# Learned estimates of DFT results for real and hypothetical materials (not simulated directly)

According to ML-r2SCAN+rVV10, CsGaTe$_{2}$ [C2/m, no. 12] (T = 300 K) has a lattice thermal conductivity in 100 nm grains of 0.49 W/(m K).

According to ML-r2SCAN+rVV10, AgZnBiS$_{3}$ [Cm, no. 8] (T = 300 K) has a lattice thermal conductivity in 100 nm grains of 0.72 W/(m K).

According to ML-r2SCAN+rVV10, CsF [I4$_{1}$/amd, no. 141] (T = 300 K) has a lattice thermal conductivity in 100 nm grains of 1.32 W/(m K).

According to ML-r2SCAN+U, MgCr$_{2}$O(PO$_{4}$)$_{2}$ [C222, no. 21] (T = 300 K) has a lattice thermal conductivity in 100 nm grains of 3.90 W/(m K).

According to ML-r2SCAN+rVV10, BaRaMgAs$_{2}$ [Cmc2$_{1}$, no. 36] (T = 300 K) has a lattice thermal conductivity in 100 nm grains of 1.36 W/(m K).

According to ML-r2SCAN, CdGa$_{2}$Se$_{4}$ [Fd$\bar{3}$m, no. 227] (T = 300 K) has a lattice thermal conductivity in 100 nm grains of 1.57 W/(m K).

At the ML-r2SCAN+rVV10 level, Cs$_{2}$Ca$_{2}$BiSb [P4mm, no. 99] (T = 300 K) shows a lattice thermal conductivity in 100 nm grains of 0.93 W/(m K).

According to ML-r2SCAN+rVV10, Sr$_{7}$Mn$_{6}$Hg$_{2}$Sb$_{10}$ [P$\bar{3}$m1, no. 164] (T = 300 K) has a lattice thermal conductivity in 100 nm grains of 1.19 W/(m K).